Estimates, from a fitted model

# ML-estimated resistivity ρ [μΩ cm]; ML-estimated volume per atom [Å³]; ML-estimated characteristic Debye temperature [K]; ML-estimated formation enthalpy per atom [eV/atom]; ML-estimated highest phonon frequency ω_max [cm-1]
CePt$_3$Bi intermetallic | 111 20.7 190 -0.83 187
Na$_{0.3}$Rb$_{0.7}$ intermetallic (#64) | 21.0 73.9 72 0.03 144
GdHfRh3 | 90 17.21 270 -0.90 235
manganese potassium chloride Mn$_3$K$_2$Cl | 87 27.5 220 -0.58 279
EuPt$_6$ intermetallic | 30.6 17.57 240 -0.43 220
niobium titanium carbide Nb$_4$TiC$_3$ | 54 12.76 580 -0.72 629
zirconium titanium oxide Zr$_2$TiO | 46.8 16.44 380 -1.57 491
BaTbGe | 256 31.5 210 -0.72 175
Immm CrCu2 | 24.8 12.49 360 0.09 258
Ce3Ni2Co0.02Zn1.98N2.92 | 94 15.43 320 -1.08 508
hafnium gallium sulfide Hf$_4$GaS$_3$ (#194) | 104 17.98 320 -1.41 353
barium hafnium sulfide BaHf$_4$S$_5$ | 79 20.1 300 -1.76 325
CrGeC | 123 11.29 500 0.02 674
La$_3$Ni$_2$B$_2$N$_{2.774}$O$_{0.146}$ (#139) | 66 14.34 330 -1.19 916
yttrium aluminum carbide Y$_3$AlC | 103 22.7 420 -0.57 379
Al$_3$Er$_2$N$_3$W$_4$ | 109 14.39 350 -0.67 643
Ru$_{0.99}$Pd$_{0.01}$ intermetallic | 8.1 13.61 550 -0.01 263
Ba$_{0.9}$Ca$_{0.1}$ intermetallic | 54 60.9 110 -0.04 106
V$_5$In intermetallic | 112 14.76 400 -0.03 307
Tb2ReC2 | 113 16.33 330 -0.54 793
strontium cobalt tin arsenide SrCoSn$_2$As$_3$ | 106 23.0 240 -0.49 247
niobium phosphide Nb$_3$P$_5$ (#9) | 120 15.89 550 -0.81 454
YSnAu2 | 32.7 20.8 160 -0.72 147
IrO3 | 50 11.06 430 -0.60 756